Estimates only: a machine-learned model predicted what each named method would give, and no value below is a calculation or measurement. Some random noise has been added.

The estimated r2SCAN data give the interface segregation energy (lowest-energy interface site minus semiconductor bulk site) for ZrMo$_{2}$ on Si(100) with the Sn-on-Si substitution at the interface (remark: an idealized interface) as -0.9 eV.
For a system consisting of the Nb interstitial at the plane of contact between Ta$_{2}$B and Si(100) (remark: an idealized interface), the estimated r2SCAN segregation energy (best interface site versus semiconductor bulk, negative values favour pile-up) is about -2.2 eV.
For an interstitial Co atom at the junction of a-Zr$_{0.7}$La$_{0.3}$O$_{1.85}$ and Si(100) (remark: an idealized interface; a learned potential made the glass), we find the estimated r2SCAN interfacial segregation energy (energy at the preferred interface site, taking the semiconductor interior as zero) to be -0.13 eV.
Within the estimated r2SCAN approximation, the segregation energy per atom (most stable interface position minus a position inside the semiconductor) for S occupying one Si site sitting between the Cd (hcp) film and the Si(100) surface (remark: an idealized interface) takes the value about -2.64 eV.
If estimated r2SCAN is used for the ZrAg/Si(100) heterointerface hosting Bi on a host lattice site (remark: an idealized interface), the resulting dopant segregation energy (best interface site relative to the semiconductor interior, negative if the interface is preferred) is about -1.2 eV.
The table lists the estimated r2SCAN interfacial dopant segregation energy for Be on the Si sublattice where Cr$_{3}$Ge meets SiGe(100) (remark: an idealized interface) as -1.3 eV.
Applied to the BaGe/Si(111) interface with a single H interstitial (remark: an idealized interface), estimated r2SCAN gives the interface segregation energy (referenced to the dopant inside the semiconductor, negative if the best interface site attracts it) as about -1.50 eV.
Turning to the Er/Si(110) interface with substitutional Sn on the Si site (remark: an idealized interface), the estimated r2SCAN energy of segregation (dopant at the optimal interface site minus dopant in the semiconductor) amounts to -0.3 eV.
In this work, the interface segregation energy (referenced to the dopant inside the semiconductor, negative if the best interface site attracts it) for N at a site normally held by Ge at the interface between VGe$_{2}$ and Ge(110) (remark: an idealized interface) at the estimated r2SCAN level is -2.5 eV.
